chromium(110) contact to ML zirconium nitride chloride / ML-r2SCAN+rVV10 / unrelaxed work of separation: 0.88 J/m²
a-As₃₁Ga₁₄S₁₈Se₃₇ / ML-HSE06 (remark: a learned potential made the glass) / predicted gap without tail states: 2.11 eV
a-As₉Sb₁₆Se₅Te₇₀ / ML-r2SCAN with HSE06's shift (remark: a learned potential made the glass; this method failed a lab check) / predicted Tauc gap: 0.55 eV
Pmc2₁ ScAlN₂(010) [wurtzite (10-10)]/Immm cesium peroxide (011) junction / ML-r2SCAN+rVV10 with HSE06 band edges / valence offset (film less substrate): -0.71 eV